## Zn3Pt on amorphous SiO2
ML-r²SCAN results
remark: a learned potential made the glass
unrelaxed work of separation: 0.30 J m-2

## Sr3P14 [P21/c], C on P's site
ML-HSE results
remark: further charges may be stable
trap level E_t − E_v (0/-): 0.77 eV

## crystalline Mo3YN4/a-Al2O3 gate stack
ML-r²SCAN results
remark: a learned potential made the glass; this method failed a lab check
effective work function: 3.46 eV

## Y/Ge-doped P2O5 glass (22 cation % Y and 2 cation % Ge)
ML-r²SCAN+rVV10 results
remark: a learned potential made the glass
energy of formation: -2.67 eV per atom